Machine-learning estimates, not calculations

formula, space group, case, theory, result
wurtzite GaN, P63mc, Hf on Ga's site next to interstitial H, ML-predicted hybrid DFT (HSE06), pair binding energy (positive if bound) for EF at the VBM -0.27 eV
monoclinic ordered Hf0.5Zr0.5O2, Pc, "Sr incorporated on the Hf sublattice complexed with a vacancy on the Hf sublattice, chemically ordered alloy", ML-hybrid DFT (HSE06), pair binding energy (positive if bound) for neutral pair from neutral constituents 1.74 eV
alpha-Al2O3, R-3c, B on Al's site next to Ca on Al's site, surrogate hybrid DFT (HSE06), pair binding energy (positive if bound) for B(Al) (q = +1) + Ca(Al) (q = +1) → (B(Al)-Ca(Al)) (q = +2) 0.78 eV
diamond-cubic Ge, -, substitutional Zn complexed with interstitial K, ML-hybrid DFT (HSE06), pair binding energy (positive if bound) for EF at midgap 0.71 eV
baddeleyite-type HfO2, -, Mg incorporated on the Hf sublattice complexed with interstitial Na, ML-predicted hybrid DFT (HSE06), pair binding energy (positive if bound) for neutral pair from neutral constituents 4.78 eV
3C-SiC, F-43m, F incorporated on the Si sublattice complexed with K incorporated on the C sublattice, estimated hybrid DFT (HSE06), pair binding energy (positive if bound) for EF at the VBM 1.57 eV
wurtzite ZnO, P6_3mc, Cl incorporated on the O sublattice complexed with Fe incorporated on the Zn sublattice, estimated hybrid DFT (HSE06), pair binding energy (positive if bound) for neutral pair from neutral constituents 0.09 eV